Neural-network predictions for materials that may not exist.

Q: What does ML-r²SCAN and r²SCAN+rVV10 give for Sc2As3HS8 (P2/c, No. 13)?
A: The εs is 10.2.

Task: estimate the ML-DFT-HSE06 result for indium on the oxygen site (In_O) in BiHo(BO3)2 (R-3, No. 148) (remark: further charges may be stable; 4f levels left out).
Answer: acceptor level (−1/0) above Ev 3.30 eV

Q: What does ML-r²SCAN with HSE06 band edges give for a gallium-on-thallium antisite defect (Ga_Tl) in GaTlO3 (Pna21, No. 33) (in the growth that favours it most) (remark: further charges may be stable)?
A: The defect formation energy E^f for a mid-gap Fermi level is 0.40 eV.

Task: estimate the ML-r²SCAN+rVV10 with HSE06 band edges result for the cobalt aluminide (110)/indium tantalate (010) interface.
Answer: n-type Schottky barrier height 1.50 eV